Estimated by a model fitted to DFT

We ran ML-predicted r²SCAN on interstitial magnesium (Mg<sub>i</sub>) diffusion in carborundum (F-43m) (3C, doubly positive) and found that its migration barrier is 2.41 eV.
We ran estimated HSE06 on the silver–tungsten complex (Ag<sub>Zn</sub>–W<sub>In</sub>) in indium gallium zinc oxide (P2/m) (an ordered alloy) and found that its binding energy (isolated defects minus complex) for Fermi level in the middle of the gap is 1.04 eV.
We ran ML-HSE06 on As on O's site next to Mg on Hf's site in HfO2 (Pca21) (remark: shallow levels aren't counted) and found that its (3+/5+) charge transition level above the VBM is 1.37 eV.
When the nitrogen–sodium complex (N<sub>i</sub>–Na<sub>i</sub>) in w-aluminium nitride is calculated with surrogate HSE06 (remark: shallow levels aren't counted), the (+/2+) charge transition level above the VBM is 1.29 eV.